Values estimated by a neural network for real and hypothetical materials (not simulated directly).

Calculations on the Zn$_{3}$Mo$_{2}$O$_{9}$(10$\bar{2}$)/cubic GaN(110) interface, fit 2 with ML-r2SCAN+rVV10 (remark: this method failed a lab check) yield a separation work of 1.2 J m-2.
Calculations on the V$_{3}$Si(100)/SiC(110) [F$\bar{4}$3m] interface with ML-r2SCAN+rVV10 (remark: this method failed a lab check) yield a separation work of 4.0 J m-2.
With ML-r2SCAN+rVV10, we obtain for the NdGa$_{2}$(10$\bar{1}$2)/MgS(100) interface (remark: this method failed a lab check) a separation work of 0.9 J m-2.
Calculations on the Ba$_{2}$TiSi$_{2}$O$_{8}$(100)/WSe$_{2}$(0001) interface with ML-r2SCAN+rVV10 (remark: this method failed a lab check) yield a separation work of 0.3 J m-2.
Calculations on the KNdTe$_{2}$(0001)/GaAs(111)B interface with ML-r2SCAN+rVV10 (remark: this method failed a lab check) yield a separation work of 0.6 J m-2.
With ML-r2SCAN+rVV10, we obtain for the CaTiO$_{3}$(001)/AuZn(110) interface (remark: this method failed a lab check) a separation work of 1.1 J m-2.
Calculations on the LaH$_{2}$(111)/SnO$_{2}$(100) interface, fit 4 with ML-r2SCAN+rVV10 (remark: this method failed a lab check) yield a separation work of 2.7 J m-2.
Calculations on the HfC(100)/AgGaS$_{2}$(110) interface with ML-r2SCAN+rVV10 (remark: this method failed a lab check) yield a separation work of 1.0 J m-2.
Calculations on the IrO$_{2}$(100)/TaC(100) interface, fit 2 with ML-r2SCAN+rVV10 (remark: this method failed a lab check) yield a separation work of 3.0 J m-2.
Calculations on the ZnGa$_{2}$O$_{4}$(110)/LaSe(100) interface with ML-r2SCAN+rVV10 (remark: this method failed a lab check) yield a separation work of 2.0 J m-2.
With ML-r2SCAN+rVV10, we obtain for Fm-3m Au(111) on P63/mmc Hf(10-10) (remark: this method failed a lab check) a separation work of 4.1 J m-2.
With ML-r2SCAN+rVV10, we obtain for the BiInO$_{3}$(010)/LiZn(100) interface (remark: this method failed a lab check) a separation work of 1.9 J m-2.
With ML-r2SCAN+rVV10, we obtain for I-42d CuGaS2(110) on R-3m CaCN2(11-20) (remark: this method failed a lab check) a separation work of 0.9 J m-2.
With ML-r2SCAN+rVV10, we obtain for the MgI$_{2}$(01$\bar{1}$1)/InGaP$_{2}$(100) [zincblende (110)] interface (remark: this method failed a lab check) a separation work of 0.4 J m-2.
Calculations on the TlBiS$_{2}$(10$\bar{1}$4)/SnO$_{2}$(100) interface with ML-r2SCAN+rVV10 (remark: this method failed a lab check) yield a separation work of 0.6 J m-2.
With ML-r2SCAN+rVV10, we obtain for the InAs(110)/LaYO$_{3}$(100) interface (remark: this method failed a lab check) a separation work of 1.2 J m-2.
Calculations on Fm-3m Rh(111) on R-3c Ga2O3(0001) with ML-r2SCAN+rVV10 (remark: this method failed a lab check) yield a separation work of 1.6 J m-2.
Calculations on the ZnGa$_{2}$O$_{4}$(110)/LaSeF(10$\bar{1}$0) interface with ML-r2SCAN+rVV10 (remark: this method failed a lab check) yield a separation work of 1.1 J m-2.
With ML-r2SCAN+rVV10, we obtain for P63/mmc Ti3Al(10-10) on Fm-3m MgS(100) (remark: this method failed a lab check) a separation work of 1.5 J m-2.
Calculations on P63mc InN(10-10) on Pnma CsPbBr3(010) with ML-r2SCAN+rVV10 (remark: this method failed a lab check) yield a separation work of 1.0 J m-2.
With ML-r2SCAN+rVV10, we obtain for Fm-3m Fe3Al(110) on P63/mmc InGaO3(0001) (remark: this method failed a lab check) a separation work of 2.0 J m-2.
With ML-r2SCAN+rVV10, we obtain for the Au(100)/Mg$_{2}$Ge(110) interface (remark: this method failed a lab check) a separation work of 2.1 J m-2.
With ML-r2SCAN+rVV10, we obtain for the KPrO$_{2}$(10$\bar{1}$4)/Cu$_{2}$CdSnS$_{4}$(001) interface (remark: this method failed a lab check) a separation work of 0.8 J m-2.
With ML-r2SCAN+rVV10, we obtain for the KLaS$_{2}$(0001)/tetragonal GeO$_{2}$(100) interface (remark: this method failed a lab check) a separation work of 0.3 J m-2.
Calculations on the Nd$_{2}$O$_{2}$Se(01$\bar{1}$1)/ZnSb$_{2}$O$_{6}$(100) interface with ML-r2SCAN+rVV10 (remark: this method failed a lab check) yield a separation work of 1.0 J m-2.
Calculations on the Nd$_{2}$O$_{3}$(0001)/Ca$_{3}$SnO(110) interface with ML-r2SCAN+rVV10 (remark: this method failed a lab check) yield a separation work of 0.7 J m-2.
With ML-r2SCAN+rVV10, we obtain for C2/c Y2MoO6(100) on Fm-3m TmN(100) (remark: this method failed a lab check) a separation work of 1.2 J m-2.
Calculations on P-62m Pd2Si(11-21) on I4/mcm Hf2Ge(112) with ML-r2SCAN+rVV10 (remark: this method failed a lab check) yield a separation work of 3.5 J m-2.
Calculations on Fd-3m YIr2(100) on Cmcm Gd3NbO7(010) with ML-r2SCAN+rVV10 (remark: this method failed a lab check) yield a separation work of 2.0 J m-2.
With ML-r2SCAN+rVV10, we obtain for the Sb(0001)/YScO$_{3}$(100) interface (remark: this method failed a lab check) a separation work of 0.4 J m-2.
Calculations on the V(100)/LiPb(10$\bar{1}$1) interface with ML-r2SCAN+rVV10 (remark: this method failed a lab check) yield a separation work of 2.2 J m-2.
With ML-r2SCAN+rVV10, we obtain for the Ag$_{3}$PS$_{4}$(010)/cubic C(100) interface (remark: this method failed a lab check) a separation work of 1.6 J m-2.